crystal & symmetry & theory & direct absorption at 589 nm [per μm] \\
\hline
cubic potassium uranium iodide K₂UI₆ & Fm-3m, #225 & ML-r2SCAN+U shifted to the HSE06 gap & 0 \\